However they are worded, all statements below give machine-learned estimates of the named method's results, not calculations or measurements. Some random noise has been added.

If ML-estimated HSE06 is used for the vanadium adatom in the first coordination shell of Nb at a site normally held by Te in monolayer MoTe2, the resulting neutral-pair binding energy (positive when the pair is more stable than its separate neutral parts) is 0.1 eV.
For the pair dissociation energy (energy needed to split the neutral pair into isolated neutral defects) of a single Ta interstitial adjacent to substitutional Al on the Si site in Si3N4, ML-estimated HSE06 yields about 4.5 eV.
The ML-estimated HSE06 data give the binding energy (drop in energy from two distant neutral defects to one neutral pair) for one Cr atom adsorbed on the sheet with one Ti atom adsorbed on the sheet as its nearest neighbour in monolayer MoS2 as about 2.13 eV.
If you need the neutral-pair binding energy for a defect pair in InP (F-43m) with F occupying one P site next to Si occupying one In site, ML-estimated HSE06 gives 0.61 eV.
If ML-estimated HSE06 is used for an interstitial Pt atom next to H substituting for O in cuprite Cu2O (remark: all defects neutral), the resulting binding energy is 1.9 eV.
The ML-estimated HSE06 value of the neutral-pair binding energy for F on the O sublattice as a nearest neighbour of the Hf vacancy in HfSiO4 (I41/amd) is about 6.71 eV.
Method: ML-estimated HSE06; property: association energy (energy released on pairing, with all species neutral); structure: one O atom in an interstitial position adjacent to a single Na interstitial in zinc-blende ZnSe; value: 2.0 eV.
For reference, the ML-estimated HSE06 binding energy (drop in energy from two distant neutral defects to one neutral pair) for a single C interstitial directly beside Si on the Se sublattice in WSe2 (P63/mmc) is 2.3 eV.
This section concerns the Bi_O substitutional defect immediately neighbouring Li at a site normally held by Cu in Cu2O (Pn-3m), whose pair binding energy (neutral charge states, negative if unbound) in ML-estimated HSE06 is -0.3 eV.
The ML-estimated HSE06 pair binding energy (neutral charge states, negative if unbound) for a complex of an adsorbed Cu atom and Br on the S sublattice at nearest-neighbour separation in monolayer MoS2 is about 1.8 eV.
With exchange and correlation described by ML-estimated HSE06, the pair dissociation energy (energy needed to split the neutral pair into isolated neutral defects) for one B atom adsorbed on the sheet paired with B occupying one Mo site at nearest-neighbour distance in monolayer MoSe2 is about 3.85 eV.
The pair binding energy (neutral charge states, negative if unbound) that ML-estimated HSE06 assigns to a single Zn atom replacing Al next to the B_i defect in LaAlO3 is 5.50 eV.
With the ML-estimated HSE06 functional, the pair binding energy (energy of the isolated neutral defects minus that of the neutral pair) for interstitial Fe in the first coordination shell of the P_La substitutional defect in hexagonal La2O3 works out to 1.9 eV.
Note that the ML-estimated HSE06 binding energy (energy released when two neutral defects form a neutral pair) for a single Pt atom replacing Al immediately neighbouring O substituting for N in wurtzite AlN is about 2.1 eV.
We report the ML-estimated HSE06 neutral-pair binding energy for bulk hexagonal BN with an interstitial Al atom sitting right next to the Nb interstitial as 3.02 eV.
The ML-estimated HSE06 value of the defect-pair binding energy (all species neutral, positive for attraction) for the nearest-neighbour configuration of the Si-on-P substitution and substitutional Ge on the In site in InP (F-43m) is about 1.8 eV.
For reference, the ML-estimated HSE06 pair binding strength (energy by which the neutral pair lies below its separate neutral constituents) for a defect pair in monolayer MoTe2 with substitutional Sr on the Te site next to an added N atom on top of the layer is 3.1 eV.
